Estimates for ideal, clean interfaces

monoclinic Nb6C5 (110)/cubic LaRh2 (100); ML-estimated r2SCAN+rVV10; ideal work of separation (W_sep) 3.6 J m-2
Pmmn CuTe(001) on Fm-3m Pd(111); ML-estimated r2SCAN+rVV10; ideal work of separation (W_sep) 1.7 J m-2